Estimates, from a fitted model

The ML-estimated melting point of the gadolinium thallium bromide GdTl₃Br₆ (room temperature) is 783 kelvins.

IIRC the ML-estimated bulk modulus of the silver cadmium nickel fluoride AgCdNi₂F₇ is around 61 GPa.

Bear in mind that CdH8N10C6S1.95O0.05 has an ML-estimated band gap energy of 4.47 eV.

The ML-estimated highest zone-center phonon frequency of the lithium aluminum sulfide LiAlS₂ is roughly 463 cm⁻¹.